Surrogate-model predictions

[ML-estimated HSE06] wurtzite ZnO (space group P63mc), Na on Zn's site next to Si on O's site: binding energy (positive if they attract) (between neutral defects) = 1.8 eV
[estimated HSE06] 4H-silicon carbide (space group P6₃mc, hexagonal), defect pair of substitutional Ag on the C site and substitutional Ga on the Si site (AgC–GaSi): binding energy (positive if they attract) (Fermi level at mid-gap) = 0.42 eV
[estimated HSE06] c-boron nitride, defect pair of substitutional Sn on the B site and substitutional Zr on the B site (SnB–ZrB): binding energy (positive if they attract) (Fermi level at the valence band's top) = -0.71 eV
[surrogate r²SCAN] rutile tin dioxide, interstitial vanadium diffusion, doubly positive: migration barrier = 1.01 eV
[ML-estimated HSE06] m-zirconia, defect pair of substitutional Y on the Zr site and a Zr vacancy (YZr–VZr): binding energy (positive if they attract) (between neutral defects) = 0.03 eV
[ML-predicted r²SCAN] orthorhombic nickel monosilicide, Bi–vacancy pair moving on the Ni sublattice: migration barrier = 2.54 eV
[ML-HSE06] sinoite (disilicon dinitride oxide), defect pair of substitutional Na on the Si site and substitutional Te on the N site (NaSi–TeN): binding energy (positive if they attract) (Na_Si(-3) + Te_N(+1) → Na_Si–Te_N(-2)) = 3.24 eV
[ML-predicted HSE06] monoclinic HfO2 (space group P21/c), Fe on Hf's site next to Sc on Hf's site: binding energy (positive if they attract) (Fermi level at the host's own trapped hole's level) = 0.17 eV
[surrogate HSE06] sapphire (alumina), defect pair of substitutional Re on the Al site and substitutional Zn on the Al site (ReAl–ZnAl): binding energy (positive if they attract) (between neutral defects) = 4.28 eV
[ML-HSE06] cubic BAs (space group F-43m), Ti on B's site next to interstitial H: binding energy (positive if they attract) (Ti_B(+1) + H_i(+1) → Ti_B–H_i(+2)) = 0.05 eV
[ML-HSE06] diamond cubic Si (space group Fd-3m), N on Si's site next to interstitial Cr: binding energy (positive if they attract) (N_Si(-1) + Cr_i(+1) → N_Si–Cr_i(0)) = 1.89 eV
[estimated HSE06] zinc-blende InP (space group F-43m), Zn on In's site next to interstitial Li: binding energy (positive if they attract) (between neutral defects) = 1.79 eV
[estimated HSE06] wurtzite beryllium oxide, Ga–vacancy pair moving on the Be sublattice, singly negative: migration barrier = 2.03 eV
[ML-estimated HSE06] zinc-blende cadmium telluride, defect pair of substitutional Y on the Cd site and a Cd vacancy (YCd–VCd): binding energy (positive if they attract) (Fermi level at mid-gap) = 0.68 eV
[ML-predicted HSE06] beta-Ga2O3 (space group C2/m), Ag on Ga's site next to C on O's site: binding energy (positive if they attract) (Ag_Ga(-2) + C_O(+4) → Ag_Ga–C_O(+2)) = 3.88 eV
[surrogate r²SCAN] zinc-blende ZnSe, interstitial Ru (Ruᵢ) diffusion, singly positive: migration barrier = 0.59 eV
[surrogate r²SCAN] Sc2O3 (space group Ia-3), Hf migration by the interstitial mechanism, bixbyite, charge +4: migration barrier = 2.26 eV
[estimated r²SCAN] zinc-blende gallium antimonide, interstitial S (Sᵢ) diffusion, doubly positive: migration barrier = 0.97 eV
[ML-estimated r²SCAN] bixbyite yttrium oxide, W–vacancy pair moving on the Y sublattice, net charge 0: migration barrier = 3.29 eV
[surrogate HSE06] β-silicon nitride, defect pair of substitutional C on the N site and substitutional C on the N site (CN–CN): binding energy (positive if they attract) (between neutral defects) = 0.83 eV
[ML-HSE06] α-quartz silica, defect pair of substitutional Ga on the Si site and substitutional Sr on the Si site (GaSi–SrSi): binding energy (positive if they attract) (Ga_Si(-1) + Sr_Si(-2) → Ga_Si–Sr_Si(-3)) = -1.79 eV
[ML-predicted r²SCAN] GaAs (space group F-43m), Te migration by the vacancy mechanism, zinc-blende, on As's site, paired with a vacancy of As, charge +4: migration barrier = 2.32 eV
[ML-HSE06] sphalerite zinc telluride, defect pair of substitutional Ta on the Zn site and the Te self-interstitial (Ta_Zn–Teᵢ): binding energy (positive if they attract) (Ta_Zn(0) + Te_i(0) → Ta_Zn–Te_i(0)) = 0.63 eV
[estimated HSE06] alpha-gallium nitride, defect pair of substitutional Br on the N site and substitutional O on the N site (BrN–ON): binding energy (positive if they attract) (Br_N(0) + O_N(+1) → Br_N–O_N(+1)) = 0.25 eV
[ML-estimated HSE06] monoclinic ordered Hf₀.₅Zr₀.₅O₂ (space group Pc, monoclinic), defect pair of substitutional B on the Hf site and substitutional Mg on the Hf site (BHf–MgHf), chemically ordered alloy (remark: shallow levels aren't counted): transition level above valence band (+1/0) = 0.78 eV
[estimated HSE06] zinc-blende Si₀.₅Ge₀.₅, defect pair of substitutional In on the Si site and interstitial H (In_Si–Hᵢ), chemically ordered alloy: binding energy (positive if they attract) (In_Si(-1) + H_i(-1) → In_Si–H_i(-2)) = -0.27 eV
[ML-predicted HSE06] monoclinic IGZO (space group P2/m, monoclinic), defect pair of substitutional Mg on the In site and substitutional W on the In site (MgIn–WIn), chemically ordered alloy: binding energy (positive if they attract) (between neutral defects) = 2.88 eV
[ML-predicted r²SCAN] rock-salt tantalum carbide, Lu–vacancy pair moving on the C sublattice: migration barrier = 4.43 eV
[surrogate HSE06] cubic carbon (space group Fd-3m, cubic), defect pair of a Pd substitutional and a S substitutional (PdC–SC): binding energy (positive if they attract) (Pd_C(0) + S_C(+1) → Pd_C–S_C(+1)) = 3.14 eV
[estimated HSE06] c-indium oxide, defect pair of substitutional Al on the In site and substitutional Fe on the In site (AlIn–FeIn) (remark: shallow levels aren't counted): transition level above valence band (0/-1) = 2.51 eV
[ML-predicted HSE06] alpha-quartz germanium dioxide, defect pair of substitutional Fe on the Ge site and an O vacancy (FeGe–VO): binding energy (positive if they attract) (Fe_Ge(-1) + v_O(+2) → Fe_Ge–v_O(+1)) = 2.42 eV
[surrogate r²SCAN] tetragonal tin monoxide, interstitial Zr (Zrᵢ) diffusion, net charge +4: migration barrier = 1.29 eV